# Values estimated by a neural network (not simulated directly)

monoclinic Na3Sc2SbS6 in C2/m, monoclinic by ML-r2SCAN => electron effective mass 1.34 m_e
orthorhombic TaW4C5 in Amm2, orthorhombic by ML-r²SCAN, quasi-harmonic to first order => average linear CTE at 300 K (r2SCAN) 4.0 10⁻⁶/K
monoclinic scandium niobate in C2/c, monoclinic, Sc-site Ti by ML-r²SCAN with HSE06 band edges (remark: further charges may be stable) => transition level ε(+1/0) measured from the VBM 3.88 eV
orthorhombic Hf3Mn2Sb6 in Pmmn, orthorhombic by ML-r2SCAN => estimated band gap 0.00 eV
monoclinic Sr3Al2P4 in C2/c, monoclinic by ML-r²SCAN+rVV10 => electron effective mass 0.72 m_e
GaN covered by a-Lu0.6Ga0.4O1.5 by ML-r²SCAN with hybrid band edges (remark: a learned potential made the glass; this method failed a lab check) => conduction band offset (CBO, Lu0.6Ga0.4O1.5 minus GaN) 1.01 eV
bilayer of TaSe3 by ML-r²SCAN+rVV10 (remark: this method failed a lab check) => interlayer separation energy 0.381 J/m²
tetragonal BaPdCuGa2 in P4/nmm, tetragonal by ML-r2SCAN => unscreened plasma frequency 4.47 eV
Sr3Al4O9 in R3 by ML-r²SCAN0 (remark: without LO-TO splitting) => highest optical phonon frequency at Γ 936 cm-1
orthorhombic Ho2ReC2 (011) surface in Pnma, orthorhombic by ML-r2SCAN => surface energy per unit area 1.82 J/m²
monoclinic Sr3BeHg2S6 in P2_1/c, monoclinic by ML-r2SCAN => effective mass of a hole (m*h) 1.85 m_e
glassy GaGeTeSe (atomic ratio Ga:Ge:Te:Se = 25:38:18:19) by ML-r²SCAN+rVV10 (remark: a learned potential made the glass) => Young modulus 49.7 GPa
cubic nitrosonium hexafluorophosphate in I2_13, cubic by ML-r²SCAN+rVV10 => estimated band gap 2.97 eV
monoclinic La2HfCrTe6 in Cm, monoclinic by ML-HSE06 => estimated band gap 0.00 eV
cubic Cs3RbGeSi3 in P-43n, cubic by ML-r2SCAN => electronic contribution to the dielectric constant 5.84
orthorhombic Hf4SnN2 in Cmcm, orthorhombic, neutral missing N atom, N-rich regime by ML-r2SCAN => E_form 3.61 eV
glassy Ti–Si–Sr–O (20 at.% Ti, 12.2 at.% Si, 1.7 at.% Sr and 66.1 at.% O) by ML-r2SCAN (remark: a learned potential made the glass) => formation energy -2.96 eV/atom
monoclinic Sr2O3 in P2_1/c, monoclinic, neutral missing O atom, O-rich regime by ML-r2SCAN => E_form 1.17 eV
cubic CoSi(110)/orthorhombic PbZrO3(011) stack by ML-r²SCAN+rVV10 with HSE06 band edges (remark: this method failed a lab check) => φBn 1.15 eV
glassy SiCN:H (38 at.% Si, 31 at.% C, 7 at.% N and 24 at.% H, 2.013 g/cm3) by ML-r²SCAN+rVV10 (remark: a learned potential made the glass) => Young modulus 117 GPa
P42/mnm TiO2(100) on Pm-3n Nb3Au(110) by ML-r²SCAN+rVV10 (remark: this method failed a lab check) => work of interfacial separation 2.70 J/m²
tetragonal YTeF (100) surface in P4/nmm, tetragonal, from the bulk band edges by ML-HSE06 => valence band maximum below the vacuum level 4.92 eV
IrO2(110)/ML WSi2N4 contact by ML-r²SCAN+rVV10 => unrelaxed interfacial cleavage energy 0.55 J/m²
a-ZrO2 with an Ir3Cd metal gate by ML-r2SCAN (remark: a learned potential made the glass) => work of separation with slabs frozen at the interface geometry 1.27 J/m²
NbN(100)/ML BiOI contact by ML-r²SCAN+rVV10 => unrelaxed interfacial cleavage energy 0.69 J/m²
Dy3Ga6Ir4Rh2 in P21/m, (10-1) surface by ML-r2SCAN => surface energy per unit area 1.52 J/m²
tetragonal Sc2FeSn2Rh3 in P4/mmm, tetragonal, neutral missing Rh atom, Rh-rich regime by ML-r2SCAN => E_form 1.11 eV
a-Co$_{83}$B$_{10}$P$_{7}$ by ML-r2SCAN (remark: a learned potential made the glass) => formation energy 0.01 eV/atom
cubic MgAl2O4(111) on rhombohedral NdAlO3(01-12) by ML-r²SCAN+rVV10 (remark: this method failed a lab check) => work of interfacial separation 3.42 J/m²
amorphous Tm0.6Al0.4O0.91N0.39 on Si by ML-r²SCAN with hybrid band edges (remark: a learned potential made the glass; this method failed a lab check; 4f levels left out) => conduction band offset (CBO, Tm0.6Al0.4O0.91N0.39 minus Si) 1.37 eV
Gd3ZnIn4W2O14 in Cmc21 by ML-r2SCAN (remark: without LO-TO splitting) => highest optical phonon frequency at Γ 777 cm-1
film of TiB2 on In2AsP(001) by ML-r2SCAN => interfacial energy σ 1.99 J/m²